Values estimated by a neural network for possibly hypothetical materials.

| Compound | Symmetry | Theory | Remark | Highest Γ-point phonon frequency [1/cm] |
|---|---|---|---|---|
| NaO2 | P-1 | ML-r2SCAN+rVV10 | without LO-TO splitting | 1233 |
| Ca2Pd4SeSO12 | P21/c | ML-DFT (r2SCAN) | without LO-TO splitting | 882 |
| W5SeO18 | P-3 | ML-r2SCAN+U | without LO-TO splitting | 1083 |
| Na4MgO3 | Cc | ML-r2SCAN+U | without LO-TO splitting | 595 |
| CsAs4O6I | P6/mmm | ML-r2SCAN+rVV10 | without LO-TO splitting | 779 |
| BaSrCu2S2F2 | P4mm | ML-DFT (r2SCAN) | without LO-TO splitting | 320 |
| KGdZnTe3 | Cmcm | ML-hybrid DFT (HSE06) | without LO-TO splitting | 187 |
| BaCr2(As2O7)2 | P-1 | ML-r2SCAN+U | without LO-TO splitting | 952 |
| TiBe16Ge15As32 | P-4 | ML-DFT (r2SCAN) | without LO-TO splitting | 549 |
| Ba2SeTe | Pmmn | ML-r2SCAN+rVV10 | without LO-TO splitting | 133 |
| Na(Ti2H5O2N)(NO3) | P-1 | ML-DFT (r2SCAN) | without LO-TO splitting | 3678 |
| PaHSe2 | R-3 | ML-r2SCAN+rVV10 | without LO-TO splitting | 1024 |
| MgSe | Fm-3m | ML-r2SCAN+rVV10 | without LO-TO splitting | 188 |
| RhScS3 | Pnma | ML-r2SCAN+U | without LO-TO splitting | 385 |
| CrSi8Mo3S7O21 | P-1 | ML-r2SCAN+U | without LO-TO splitting | 1147 |
| Al3InCu4Se2S6 | P-1 | ML-DFT (r2SCAN) | without LO-TO splitting | 463 |
| NiCoPdO4 | P4122 | ML-r2SCAN+U | without LO-TO splitting | 624 |
| RbCrSnO6 | P42nm | ML-r2SCAN+U | without LO-TO splitting | 880 |
| BiCuSeTe | P4/nmm | ML-DFT (r2SCAN) | without LO-TO splitting | 169 |
| Ag2CoCr2S6 | C2/m | ML-DFT (r2SCAN) | without LO-TO splitting | 393 |
| Zr3Nb3B2Au | P42/m | ML-DFT (r2SCAN) | without LO-TO splitting | 520 |
| Na4Mg3H10 | Cmce | ML-DFT (r2SCAN) | without LO-TO splitting | 1485 |
| CaPdO2 | Cmmm | ML-PBEsol+U | without LO-TO splitting | 579 |
| Zn4MnOS4 | Cm | ML-DFT (r2SCAN) | without LO-TO splitting | 452 |